These calculated values have been blurred a little, so none is exact

Formula; Case; Functional; Remark; Transition level above valence band (+1/0) [eV]
monoclinic HfO2; Al substituting for Hf; approximate HSE06; the host may rearrange around Al_Hf(+1); 0.33